1. crystalline Ti3Hf on a HfO2 substrate, interfacial oxygen 4.5 nm⁻²: ML-r2SCAN meta-GGA (remark: a learned potential made the glass; this method failed a lab check) effective work function of the metal on the dielectric 3.6 eV
2. CaW on a HfO2 substrate: ML-r2SCAN meta-GGA (remark: a learned potential made the glass; this method failed a lab check) effective work function of the metal on the dielectric 3.3 eV